Rough figures, taken from calculations and perturbed at random

HfO2 [Pca21], complex of substitutional Mg on the Hf sublattice and Sr at a Hf site / approximate HSE06 (remark: the host may rearrange around Mg_Hf–Sr_Hf(0); the host may rearrange around Mg_Hf(0)) / charge-neutral pair binding energy: 2.15 eV